Surrogate-model predictions

formula & method & remark & work of separation [J/m²] \\
\hline
NiAl (110)/LaInO₃ (001) (orthorhombic perovskite structure) & ML-r2SCAN+rVV10 & this method failed a lab check: a work of adhesion's change between two substrates & 2.01 \\
Cu₂CdSnS₄ (001)/Cu₂ZnGeSe₄ (001) interface & ML-r2SCAN+rVV10 & - & 0.58 \\
GaAs (111)B/Ba₂PCl (0001) interface & ML-r2SCAN+rVV10 & - & 0.39 \\
K (110)/Li₂O (111) (antifluorite structure) & ML-r2SCAN+rVV10 & this method failed a lab check: a work of adhesion's change between two substrates & 0.2 \\
Pt (100)/AgGaTe₂ (103) interface & ML-r2SCAN+rVV10 & this method failed a lab check: work of separation & 2.82 \\
V₅Si₃ (100)/Ti₂N (111) interface & ML-r2SCAN+rVV10 & - & 4.16 \\
F-43m BN(110) on Fm-3m KI(100) & ML-r2SCAN+rVV10 & - & 0.31 \\
AlTi₄N₃ (0001)/HfTe₅ (010) interface & ML-r2SCAN+rVV10 & - & 2.13 \\
R-3m B13C2(01-12) on I4/mmm TiAl3(001) & ML-r2SCAN+rVV10 & - & 4.57 \\
CrB (111)/CeO₂ (111) interface & ML-r2SCAN+rVV10 & this method failed a lab check: work of separation & 1.87 \\
R-3m LiPb(10-11) on P63/mmc Ru(10-10) & ML-r2SCAN+rVV10 & - & 2.64 \\
Ti (101̄0)/Mo₂C (010) interface & ML-r2SCAN+rVV10 & - & 5.39 \\
Co₂MnSi (110)/RbCaF₃ (110) interface & ML-r2SCAN+rVV10 & this method failed a lab check: work of separation & 0.61 \\
Ti₃AlN (111)/Hf₃Al₃C₅ (0001) interface & ML-r2SCAN+rVV10 & - & 3.2 \\
ScNi₂ (110)/Mo₃Ga (110) interface & ML-r2SCAN+rVV10 & - & 5.76 \\
Ni(001) on Ta-ended Ta2B(001) (CuAl2 structure) & ML-r2SCAN+rVV10 & this method has passed no lab check, and failed one on pairs that react & 5.44 \\
Ba(110) on W2C(101) (ζ-Fe2N structure) & ML-r2SCAN+rVV10 & this method has passed no lab check, and failed one on pairs that react & 2.19 \\
Pnma PdSi(011) on P-3m1 MgAl2C2(0001) & ML-r2SCAN+rVV10 & this method failed a lab check: work of separation & 2.1 \\
PtSe₂ (0001)/SrV₂O₆ (001) interface & ML-r2SCAN+rVV10 & this method failed a lab check: work of separation & 0.3 \\
AlB₂ (101̄2)/NaBr (100) interface & ML-r2SCAN+rVV10 & this method failed a lab check: work of separation & 0.47 \\
β-W (110)/PtS (101) interface & ML-r2SCAN+rVV10 & this method failed a lab check: work of separation & 3.45 \\
TiN (001)/V₂C (111) (ζ-Fe2N structure) & ML-r2SCAN+rVV10 & this method has passed no lab check, and failed one on pairs that react & 3.03 \\
Ti₃SiC₂ (0001)/LaRh (001) interface & ML-r2SCAN+rVV10 & - & 3.31 \\
FeRh (100)/Mo₅Ge₃ (110) interface & ML-r2SCAN+rVV10 & - & 4.15 \\